Estimates only: a machine-learned model predicted what each named method would give, and no value below is a calculation or measurement. Some random noise has been added.

With surrogate HSE06, the binding energy of the complex (energy released on pairing) for neutral pair from neutral constituents for a complex of Sc at an interstitial site and W at an interstitial site (Sc(i)–W(i)) in rutile titanium dioxide is -0.6 eV.
Q: What is the surrogate HSE06 pair binding energy (neutral defects, positive if bound) for a complex of a zirconium interstitial and oxygen at the sulfur position (Zr_i–O_S) in zinc-blende ZnS? A: 1.57 eV.
Surrogate HSE06 | a Nb–Na defect pair (Nb_i–Na_i) in CuAu-I ordered In0.5Ga0.5As (ordered alloy phase) | binding energy Eb (neutral defects, positive = bound) | about 0.6 eV
Within the surrogate HSE06 approximation, the binding energy of the complex (energy released on pairing) for neutral defects for La_Be-Re_Be in wurtzite BeO (P6₃mc, hexagonal) takes the value 1.2 eV.
The surrogate HSE06 result for the binding energy (energy released when two neutral defects form a neutral pair) of a single cobalt atom replacing Mo next to the phosphorus-on-Se substitution in MoSe2 monolayer is 1.4 eV.
